Note: every value here is a machine-learned estimate of the named method's result; none was calculated or measured. Some random noise has been added.

The ML-predicted HSE06 functional places the neutral-pair binding energy (positive when the pair is more stable than its separate neutral parts) for hexagonal La2O3 containing Sb on the O sublattice and Be occupying one La site as nearest neighbours at 2.7 eV.
The ML-predicted r2SCAN+rVV10 film-substrate work of separation (including relaxation, with the impurity remaining on the surface where it is more stable) for V-ended cubic perovskite-type SrVO3(001) covered first with 10.3 P atoms per square nanometre and then with Au(111) (remark: this method has passed no lab check, and failed one on pairs that react) is 1.0 J/m².
What does ML-predicted HSE06 give for the neutral complex binding energy of the 1NN complex of a vacancy on the N sublattice with the Zn-on-B substitution in bulk hexagonal BN? about 5.9 eV.
With exchange and correlation described by ML-predicted r2SCAN+rVV10, the relaxed work of separation (impurity left on the energetically preferred surface) for TiN(001) on α-MoB-type WB(112) with 11.7 H atoms per square nanometre where the two meet (remark: this method has passed no lab check, and failed one on pairs that react) is 1.0 J/m2.
Next is a single vanadium interstitial at an interface site in the Cu/Si(001) stack (remark: an idealized interface), where ML-predicted r2SCAN puts the bulk-to-interface transfer energy (dopant energy at the best interface site minus that in the semiconductor) at -1.4 eV.
[ML-predicted r2SCAN] The relaxed interfacial work of separation for Pd(111) bonded to BaO-ended cubic perovskite-type BaSnO3(001) with F at a dose of 6.9e14 cm^-2 in between (remark: not checked against measurements) is 0.68 J/m2.
Here the complex binding energy (sum of the two neutral formation energies minus that of the neutral pair) for the nearest-neighbour pair of Re at a site normally held by Si and the Si vacancy in Si2N2O (Cmc21) is given by ML-predicted HSE06 as about 5.0 eV.
Going by ML-predicted r2SCAN+rVV10, the relaxed separation energy per unit area for the Ag(111)/Sr2TiO4(001) (K2NiF4 structure) boundary decorated with 6.7 atoms/nm² of Cl (remark: this method failed a lab check: a work of adhesion's change between two substrates) should be 0.6 J/m2.
At the ML-predicted HSE06 level, the binding energy (drop in energy from two distant neutral defects to one neutral pair) for one Ni atom in place of a host Ge atom adjacent to substitutional Sb on the Ge site in GeO2 (P42/mnm) is 2.9 eV.
In the case of Zn(0001) deposited over N at an areal density of 3.4 nm^-2 on antifluorite-type Li2O(110) (remark: not checked against measurements), the relaxed separation work from ML-predicted r2SCAN is about 1.2 J/m2.
Density functional theory with ML-predicted HSE06 puts the defect-pair binding energy (all species neutral, positive for attraction) for Al2O3 (R-3c) containing substitutional Bi on the Al site and a single vanadium interstitial as nearest neighbours at 1.1 eV.
The ML-predicted r2SCAN functional places the bulk-to-interface transfer energy (dopant energy at the best interface site minus that in the semiconductor) for the Cl_i defect at the buried interface of Gd3Si5-covered SiGe(110) (remark: an idealized interface) at -4.8 eV.
In the case of the nearest-neighbour configuration of interstitial Au and a single B interstitial in MoS2 (P63/mmc), the binding energy (neutral pair relative to its separate neutral parts, positive if bound) from ML-predicted HSE06 is 0.5 eV.
The ML-predicted HSE06 value of the trapping energy (energy released when the neutral cluster binds one more neutral interstitial) for an extra Zr atom between lattice sites bound to a cluster of one Ga substituted next to a vacancy in silicon is 2.8 eV.
When the Sr/SiGe(001) interface with interstitial N (remark: an idealized interface) is treated with ML-predicted r2SCAN, the solute segregation energy (energy with the dopant at its preferred interface site less that with it in the semiconductor) is -2.8 eV.
Our ML-predicted HSE06 estimate of the defect binding energy (pair and separate parts all uncharged, positive means bound) for Ta at an interstitial site with a single W interstitial as its nearest neighbour in SiGe, ordered as zinc blende (the real alloy is random) is 0.5 eV.
Modelling a monovacancy with four S substituted in its first shell in Si (Fd-3m) with an extra B atom between lattice sites attached (remark: all defects neutral) with ML-predicted HSE06, one finds that the incremental interstitial binding energy is 1.64 eV.
